Calculated results with some random noise added

At the approximate HSE06 level, the nearest-neighbour pair of the O_N substitutional defect and an extra H atom between lattice sites in beta-Si3N4 (P63/m) (remark: the host may rearrange around O_N–H_i(-4); some electrons of O_N–H_i(-4) may be the host's own; O_N–H_i(-4) may not be converged) shows a charge transition level (-2/-4) below the conduction band minimum of -0.04 eV. At the approximate HSE06 level, N on O's site next to interstitial H in cubic Sc2O3 (Ia-3) (remark: N_O–H_i(+5) may not be converged) shows a depth of the +5/+3 level below the CBM of 4.19 eV. At the approximate HSE06 level, a nearest-neighbor pair of a vacancy on the O site and S in place of one O atom in β-Ga2O3 (C2/m) (remark: S_O–v_O(+6) may not be converged; the host may rearrange around S_O–v_O(+6)) shows a charge transition level (+6/+4) below the conduction band minimum of 4 eV. According to approximate HSE06, the C_Si-Hf_Si complex in alpha-quartz SiO2 (P3221) (remark: C_Si–Hf_Si can rearrange into a lower defect) has a CBM-referenced depth of ε(+1/0) of 6.05 eV. At the approximate HSE06 level, the La-on-Hf substitution in the first coordination shell of one Zr atom in place of a host Hf atom in monoclinic HfO2 shows a E_C − ε(0/-1) of 5.15 eV. At the approximate HSE06 level, a complex of a N atom occupying an O site and the Al vacancy in α-Al2O3 (remark: N_O–v_Al(+1) can rearrange into a lower defect; N_O–v_Al can rearrange into a lower defect) shows a +1/0 transition level relative to the CBM (downward) of 5.63 eV. At the approximate HSE06 level, a Ga atom occupying a Ti site next to Ga replacing a Ti atom in rutile TiO2 (P42/mnm) (remark: sensitive to the host's soft mode; Ga_Ti–Ga_Ti can rearrange into a lower defect) shows a depth of the 0/-2 level below the CBM of 3.39 eV. At the approximate HSE06 level, La on Zr's site next to Sr on Hf's site in HfZrO4 (Pc) (an ordered alloy) shows a charge transition level (0/-1) below the conduction band minimum of 5.41 eV. At the approximate HSE06 level, a complex of interstitial C and an extra, interstitial O atom in 4H-SiC shows a ε(+2/+1) measured down from the conduction band edge of 1.73 eV. According to approximate HSE06, substitutional N on the O sublattice next to a vacancy on the O site in zircon-type ZrSiO4 has a distance of the +3/+2 level below the conduction band of 5.85 eV. According to approximate HSE06, Cd substituting for Ga paired with Fe at a Ga site in alpha-GaN has a transition level below conduction band (0/-1) of 1.91 eV.